ML estimates for known or invented materials (not calculations):

Calculations on a neutral O monovacancy (VO) in monoclinic BaSmMnNbO₆ (Pc) (O-rich) with ML-r2SCAN meta-GGA yield a ΔEf of 6.08 eV.
With ML-r2SCAN meta-GGA, we obtain for a neutral Al monovacancy (VAl) in orthorhombic AgZnAl₆ (Amm2) (Al-rich) a ΔEf of 0.35 eV.
With ML-r2SCAN meta-GGA, we obtain for a neutral Ir monovacancy (VIr) in orthorhombic Y₇Ir₂Bi₂ (Imm2) (Ir-rich) a ΔEf of 2.58 eV.
With ML-r2SCAN+rVV10, we obtain for a neutral Cu vacancy in CuAlTe2 (Pca21) (Cu-rich) a ΔEf of 0.13 eV.
With ML-r2SCAN meta-GGA, we obtain for a neutral Al vacancy in Y10Al2RhSe2S4 (R-3m) (Al-rich) a ΔEf of 1.81 eV.
Calculations on a neutral In vacancy in In2TeSe (R3m) (In-rich) with ML-r2SCAN+rVV10 yield a ΔEf of 1.65 eV.
With ML-r2SCAN meta-GGA, we obtain for a neutral Co monovacancy (VCo) in monoclinic CsCo₅S₈ (C2/m) (Co-rich) a ΔEf of 2.17 eV.
With ML-r2SCAN meta-GGA, we obtain for a neutral Y monovacancy (VY) in orthorhombic YIrB₄ (Pbam) (Y-rich) a ΔEf of 4.44 eV.
Calculations on a neutral Au vacancy in Cu2Au6Ge (C2/m) (Au-rich) with ML-r2SCAN meta-GGA yield a ΔEf of 0.30 eV.
Calculations on a neutral O monovacancy (VO) in rhombohedral Mg₃SO₆ (R-3) (O-rich) with ML-r2SCAN meta-GGA yield a ΔEf of 4.23 eV.
Calculations on a neutral O vacancy in RbKZrO3 (C2/c) (O-rich) with ML-r2SCAN meta-GGA yield a ΔEf of 6.27 eV.
Calculations on a neutral O vacancy in Sc2TiSnO6 (Ibca) (O-rich) with ML-r2SCAN meta-GGA yield a ΔEf of 5.24 eV.
Calculations on a neutral O monovacancy (VO) in monoclinic Fr₁₆PbTi₁₅O₄₀ (Cm) (O-rich) with ML-r2SCAN+U yield a ΔEf of 1.25 eV.
With ML-r2SCAN meta-GGA, we obtain for a neutral N vacancy in Ti6Ga2N (I4/mmm) (N-rich) a ΔEf of 4.26 eV.
With ML-r2SCAN+rVV10, we obtain for a neutral Zn monovacancy (VZn) in tetragonal Cu₂ZnBiAg₄ (I-42m) (Zn-rich) a ΔEf of 0.61 eV.
Calculations on a neutral Ni monovacancy (VNi) in monoclinic La₃Ni₄In₇ (C2/m) (Ni-rich) with ML-r2SCAN meta-GGA yield a ΔEf of 0.49 eV.
Calculations on a neutral Sb vacancy in Ti5Sb6 (P-31c) (Sb-rich) with ML-r2SCAN meta-GGA yield a ΔEf of 2.19 eV.
With ML-r2SCAN meta-GGA, we obtain for a neutral Y monovacancy (VY) in monoclinic Y₈S₅ (P2₁/c) (Y-rich) a ΔEf of 1.22 eV.
Calculations on a neutral O monovacancy (VO) in cubic La₉Y₁₀In₅O₃₆ (Ia-3d) (O-rich) with ML-HSE06 hybrid DFT yield a ΔEf of 4.37 eV.
Calculations on a neutral N monovacancy (VN) in hexagonal Sm₃TaNCl₃ (P6₃/m) (N-rich) with ML-r2SCAN meta-GGA yield a ΔEf of 4.13 eV.
Calculations on a neutral Hg monovacancy (VHg) in monoclinic Mg₂Sc₄HgSO₈ (Cm) (Hg-rich) with ML-r2SCAN meta-GGA yield a ΔEf of 1.17 eV.
With ML-r2SCAN+rVV10, we obtain for a neutral Ge monovacancy (VGe) in orthorhombic GeSe₂ (Ibam) (Ge-rich) a ΔEf of 2.55 eV.
With ML-r2SCAN meta-GGA, we obtain for a neutral Pt monovacancy (v_Pt) in monoclinic Ti₂VBiIrPt (C2) (Pt-rich) a ΔEf of 3.63 eV.
With ML-r2SCAN meta-GGA, we obtain for a neutral Nb vacancy in Ra2InNbO6 (Fm-3m) (Nb-rich) a ΔEf of 15.92 eV.
Calculations on a neutral Te monovacancy (VTe) in rhombohedral Hg₃Mg₂As₂Te₂ (R-3m) (Te-rich) with ML-r2SCAN+rVV10 yield a ΔEf of 1.52 eV.
Calculations on a neutral Mn monovacancy (VMn) in hexagonal Mn₂Ge (P6₃/mmc) (Mn-rich) with ML-r2SCAN meta-GGA yield a ΔEf of 0.34 eV.
With ML-r2SCAN meta-GGA, we obtain for a neutral O monovacancy (VO) in orthorhombic LaWSbO₆ (P2₁2₁2₁) (O-rich) a ΔEf of 4.48 eV.
Calculations on a neutral O monovacancy (VO) in tetragonal Sr₆MgHf₂WO₁₄ (P4/n) (O-rich) with ML-r2SCAN+U yield a ΔEf of 6.07 eV.
With ML-r2SCAN meta-GGA, we obtain for a neutral Ir monovacancy (VIr) in cubic Mn₃Ge₃Ir₄Ru₂ (Fm-3m) (Ir-rich) a ΔEf of 0.44 eV.
With ML-r2SCAN meta-GGA, we obtain for a neutral P monovacancy (VP) in triclinic Ni₂AgP₂S₅ (P1) (P-rich) a ΔEf of 1.57 eV.
With ML-r2SCAN meta-GGA, we obtain for a neutral Ta vacancy in TaCoSi2 (Cmcm) (Ta-rich) a ΔEf of 2.34 eV.
Calculations on a neutral Mo vacancy in Sc2MoN (P2/m) (Mo-rich) with ML-r2SCAN meta-GGA yield a ΔEf of 2.09 eV.